# Learned estimates of DFT results (not calculations)

Compound & Space group & System & Theory & Remark & (0/-1) acceptor level above the valence band [eV] \\
\hline
Rb₂CdF₄ (rubidium cadmium fluoride) & I4/mmm & silver replacing cadmium & ML-r2SCAN+rVV10 with HSE06 band edges & further charges may be stable & 3.07 \\
ordered MgSe₀.₈S₀.₂ & Immm & lithium replacing magnesium & ML-r2SCAN with HSE06 band edges & further charges may be stable & 0.11 \\
Y2Se3 & Fddd & I on Se's site & ML-r2SCAN+rVV10 with HSE06 band edges & further charges may be stable & 2.43 \\
C₅H₈N₁₀ & P2₁ & zinc replacing hydrogen & ML-r2SCAN+rVV10 with HSE06 band edges & further charges may be stable & 3.18 \\